Estimated by a model fitted to DFT

At the ML-predicted HSE06 level, a nearest-neighbor pair of nitrogen at an oxygen site and lithium on the aluminum site in α-Al2O3 (R-3c) shows a binding energy, neutral complex from neutral partners of 2.42 eV.

At the ML-predicted HSE06 level, F on N's site next to Sb on Ga's site in wurtzite GaN shows a binding energy for E_F pinned at the valence band's top of -2.12 eV.